Learned estimates of DFT results for known or invented materials (not simulated directly):

crystal  space group  method  bulk modulus B_0 [GPa]
Sc₂Sb  I4/mmm  ML-r2SCAN+rVV10  77